{"compound": "Zn3In2Te6 (2L)", "method": "ML-r²SCAN+rVV10", "remark": "this method failed a lab check", "work of separation [J/m²]": 0.298}
{"compound": "Be5Bi2Te2Se6", "space_group": "P-3m1, #164", "method": "ML-r²SCAN+rVV10", "mean lattice thermal conductivity with one isotope of each element at 300 K by the Boltzmann equation in r2SCAN [W/(m K)]": 6.0}
{"compound": "stack with a mixed oxide of carbon (50%) and phosphorus (50%) between amorphous SiO2 and amorphous HfO2", "method": "ML-r²SCAN", "remark": "a learned potential made the glass; this method failed a lab check; the HfO2 is largely crystalline", "threshold shift [V]": -0.577}
{"compound": "Si8Ge8ClO15", "space_group": "Im-3m, #229", "method": "ML-r²SCAN0", "predicted band gap [eV]": 1.55}